Estimates, from a fitted model

For each compound: ML-estimated formation enthalpy [eV/at.]; ML-estimated thermal conductivity [W/m·K]; ML-estimated melting point T_m [K]; ML-estimated incompressibility [gigapascals]; ML-estimated volume per atom [Å³ per atom]
K₂WBr₆ = -1.27, 0.80, 806, 14, 31.2
CaSnAu₂ = -0.64, 27.9, 1260, 80, 21.3
Mo₃N₄ = -0.44, 18.9, 2011, 310, 10.25
Bi12.5Sm1.44ReO24.56 = -1.52, 0.98, 1243, 67, 16.05
K₂AgGdCl₆ = -2.10, 0.62, 848, 25, 28.3
Pd(SO₃)₂ = -1.19, 5.1, 610, 18, 14.15
VPF₈ = -2.87, 1.88, 491, 15, 13.62
Ba₃Si₃PbSeO₁₂ = -2.76, 1.26, 1467, 66, 16.00
Cd₃Nb₂Br₃H₃O₈ = -1.75, 1.17, 998, 54, 15.19
SbBrO = -1.13, 1.48, 663, 25, 22.5
Gd6SO12 = -3.47, 2.55, 2178, 140, 13.91
Al₀.₀₇₇Fe₂.₇₈Mn₀.₀₃₃O₄ = -1.74, 8.4, 1727, 200, 10.21
Ca₂HfGe₄O₁₂ = -2.62, 2.60, 1761, 120, 13.20
Nb₂S₅ (P2₁/c, No. 14) = -0.99, 3.25, 1342, 49, 19.75
HfAl₀.₆₂Zn₂.₃₈ = -0.35, 29.3, 1390, 110, 16.37
PIr₃ = -0.31, 20.4, 1870, 310, 13.70